Machine-learning estimates (not first-principles results).

crystal, symmetry, theory, ħω_p [eV]
Ba2RhAg, P21/m, ML-r²SCAN, 1.61
BaCoZn, Cm, ML-r²SCAN, 2.13
Ti2RhCu2Ge2Si2, Cm, ML-r²SCAN, 2.86
W2Co3Ag3, Pm, ML-r²SCAN, 2.98
Ce2Zn5Pb, Cmcm, ML-r²SCAN, 2.13
SrLaNiSn2, P4/nmm, ML-r²SCAN, 2.76
CaLa4Sc3Se8, Cmmm, ML-r2SCAN+rVV10, 4.18
Rh4CuCd5, P4/m, ML-r²SCAN, 4.22
Sr8N2Se, C2/m, ML-r2SCAN+rVV10, 1.87
Sc3Fe7Al2, P-62m, ML-r²SCAN, 2.57
LaPd3Ge2, P-3m1, ML-r²SCAN, 4.22
Ca3Si3Pd4Pt2N3, Amm2, ML-r²SCAN, 3.00